La₆In₂Ge₄Pt₇Au (P-4m2, No. 115)
functional: ML-r²SCAN
Drude plasma frequency: 3.2 eV